Neural-network predictions

Fm3̄m CaTe (100)/R3̄c InF₃ (0001) interface / ML-r²SCAN+rVV10 with HSE06 band edges / valence-band edge of CaTe above that of InF₃: 5.62 eV
film of CaAl₂ on Cd₂SeTe (001) / ML-r2SCAN / interface energy E_int: -0.84 J/m2
Au (111)/monolayer WSSe (Se side down) / ML-r²SCAN+rVV10 / energy per unit area to separate the interface into unrelaxed slabs: 0.60 J/m2
amorphous ZrO₂ with an Al₃Hf overlayer / ML-r2SCAN (remark: a learned potential made the glass) / work per unit area to separate the interface without relaxation: 2.17 J/m2